Properties predicted by machine learning for real and hypothetical materials (not simulated directly):

When BaZn2Si2O7 in Pmn2_1 is calculated with ML-DFT (r2SCAN) (remark: without LO-TO splitting), the maximum zone-center phonon frequency (no LO-TO splitting) is 1028 1/cm.
When Nb4Fe2C in Fd-3m is calculated with ML-DFT (r2SCAN) (remark: without LO-TO splitting), the maximum zone-center phonon frequency (no LO-TO splitting) is 631 1/cm.
When ordered HgTe0.5S1.5 in Pnma is calculated with ML-r2SCAN+rVV10 (remark: without LO-TO splitting), the maximum zone-center phonon frequency (no LO-TO splitting) is 354 1/cm.
We ran ML-DFT (r2SCAN) on CsTa(NbO4)2 in R3m (remark: without LO-TO splitting) and found that its maximum zone-center phonon frequency (no LO-TO splitting) is 969 1/cm.
When BaTiCo2P2O11 in P3m1 is calculated with ML-r2SCAN+U (remark: without LO-TO splitting), the maximum zone-center phonon frequency (no LO-TO splitting) is 1126 1/cm.
When Li11C2IN2Cl2 in P321 is calculated with ML-DFT (r2SCAN) (remark: without LO-TO splitting), the maximum zone-center phonon frequency (no LO-TO splitting) is 1489 1/cm.
We ran ML-DFT (r2SCAN) on GaSiBi5P2O15 in P212121 (remark: without LO-TO splitting) and found that its maximum zone-center phonon frequency (no LO-TO splitting) is 1125 1/cm.
We ran ML-DFT (r2SCAN) on SrMoRuSe2O11 in Cmc2_1 (remark: without LO-TO splitting) and found that its maximum zone-center phonon frequency (no LO-TO splitting) is 921 1/cm.
When PbSi3C4 in P-43m is calculated with ML-r2SCANh (remark: without LO-TO splitting), the maximum zone-center phonon frequency (no LO-TO splitting) is 905 1/cm.
When Cs2Cd2Te2S in P2_1/c is calculated with ML-r2SCAN+rVV10 (remark: without LO-TO splitting), the maximum zone-center phonon frequency (no LO-TO splitting) is 298 1/cm.
When FeBa4NaO4(CO3)2 in I-42m is calculated with ML-DFT (r2SCAN) (remark: without LO-TO splitting), the maximum zone-center phonon frequency (no LO-TO splitting) is 1408 1/cm.
When AuAlGeO4 in R3c is calculated with ML-DFT (r2SCAN) (remark: without LO-TO splitting), the maximum zone-center phonon frequency (no LO-TO splitting) is 979 1/cm.
We ran ML-r2SCAN+rVV10 on Ta2MoSe2S4 in P3m1 (remark: without LO-TO splitting) and found that its maximum zone-center phonon frequency (no LO-TO splitting) is 402 1/cm.
We ran ML-hybrid DFT (HSE06) on Ag3AlHfO5 in Pna2_1 (remark: without LO-TO splitting) and found that its maximum zone-center phonon frequency (no LO-TO splitting) is 834 1/cm.
We ran ML-DFT (r2SCAN) on TiZn2Te2N2O13 in Cm (remark: without LO-TO splitting) and found that its maximum zone-center phonon frequency (no LO-TO splitting) is 1380 1/cm.
When Tb5ThAs6 in C2/m is calculated with ML-DFT (r2SCAN) (remark: without LO-TO splitting), the maximum zone-center phonon frequency (no LO-TO splitting) is 197 1/cm.
We ran ML-DFT (r2SCAN) on Ca3GeO5 in P6_3mc (remark: without LO-TO splitting) and found that its maximum zone-center phonon frequency (no LO-TO splitting) is 812 1/cm.
We ran ML-DFT (r2SCAN) on CaAg2SnS4 in I222 (remark: without LO-TO splitting) and found that its maximum zone-center phonon frequency (no LO-TO splitting) is 347 1/cm.
When CaVF6 in C2/m is calculated with ML-r2SCAN+U (remark: without LO-TO splitting), the maximum zone-center phonon frequency (no LO-TO splitting) is 658 1/cm.
When Sr6ScCr(BO3)6 in R-3 is calculated with ML-r2SCAN+U (remark: without LO-TO splitting), the maximum zone-center phonon frequency (no LO-TO splitting) is 1341 1/cm.
We ran ML-r2SCAN+rVV10 on ordered K1.75Na0.25MgF4 in I4/mmm (remark: without LO-TO splitting) and found that its maximum zone-center phonon frequency (no LO-TO splitting) is 530 1/cm.
We ran ML-r2SCAN+U on NiSn(BO3)2 in P1 (remark: without LO-TO splitting) and found that its maximum zone-center phonon frequency (no LO-TO splitting) is 1220 1/cm.
When Sc2GeSe4 in R-3m is calculated with ML-r2SCANh (remark: without LO-TO splitting), the maximum zone-center phonon frequency (no LO-TO splitting) is 278 1/cm.
We ran ML-DFT (r2SCAN) on SrNb2O6 in P4/mmm (remark: without LO-TO splitting) and found that its maximum zone-center phonon frequency (no LO-TO splitting) is 859 1/cm.
We ran ML-r2SCANh on Cd2BiSbS6 in R-3 (remark: without LO-TO splitting) and found that its maximum zone-center phonon frequency (no LO-TO splitting) is 325 1/cm.
We ran ML-DFT (r2SCAN) on TaOF3 in P2_12_12_1 (remark: without LO-TO splitting) and found that its maximum zone-center phonon frequency (no LO-TO splitting) is 940 1/cm.
When Sr5MnW3O15 in I41/a is calculated with ML-hybrid DFT (HSE06) (remark: without LO-TO splitting), the maximum zone-center phonon frequency (no LO-TO splitting) is 893 1/cm.
When TeO3 in Pnma is calculated with ML-r2SCAN+D4 (remark: without LO-TO splitting), the maximum zone-center phonon frequency (no LO-TO splitting) is 865 1/cm.
We ran ML-DFT (r2SCAN) on RaSn4(PO4)6 in R3m (remark: without LO-TO splitting) and found that its maximum zone-center phonon frequency (no LO-TO splitting) is 1240 1/cm.
When ScSiS3 in R-3 is calculated with ML-r2SCAN+rVV10 (remark: without LO-TO splitting), the maximum zone-center phonon frequency (no LO-TO splitting) is 591 1/cm.
We ran ML-DFT (r2SCAN) on ZnSnGeO3 in P1 (remark: without LO-TO splitting) and found that its maximum zone-center phonon frequency (no LO-TO splitting) is 697 1/cm.
When Sr2Pd2Sc in C2/c is calculated with ML-DFT (r2SCAN) (remark: without LO-TO splitting), the maximum zone-center phonon frequency (no LO-TO splitting) is 208 1/cm.